Estimated by a model fitted to DFT

{"compound": "trigonal IrGe₄(0001) on top of cubic TiW(100) [bcc (100)]", "method": "ML-predicted r2SCAN+rVV10", "work of separation [J/m²]": 4.27}
{"compound": "Fm-3m Na2O(110) on P41212 SiO2(100)", "method": "ML-predicted r2SCAN+rVV10", "work of separation [J/m²]": 3.26}